Surrogate-model predictions

When interstitial Fe next to interstitial vanadium (V, which isn't a vacancy) in monoclinic HfO2 in P21/c is calculated with ML-estimated HSE06 (remark: shallow levels aren't counted), the E(1+/0) - E_VBM is 4.03 eV.